* Rb₅S₄F (#140): ML-DFT-r2SCAN electronic contribution to the dielectric constant from r2SCAN 2.98
* BiSiS₃ (#148): ML-r2SCAN and r2SCAN+rVV10 ε_inf 8.0
* Li₆MnS₄ (#137): ML-DFT-HSE06 ε_inf 3.92
* TePb₄W₃O₁₆ (#54): ML-r2SCANh ε_inf 5.01
* Li₂O (#156): ML-DFT-HSE06 ε_inf 2.70
* perovskite GdCrO₃: ML-PBEsol+U ε_inf 5.88
* LaSb₃O₉ (#20): ML-DFT-r2SCAN ε_inf 3.90
* Zn₃O₂Se (#1): ML-r2SCANh ε_inf 5.03
* Zr₃Pt₂CuIn₂Sb (#8): ML-DFT-r2SCAN electronic contribution to the dielectric constant from r2SCAN 19.3
* Cs2NaAcF6 (Fm-3m): ML-DFT-HSE06 ε_inf 2.14
* Ba₂Ni₂O₅ (#33): ML-DFT-HSE06 ε_inf 4.45
* La2NiGaO6 (P21/c): ML-DFT-HSE06 ε_inf 5.63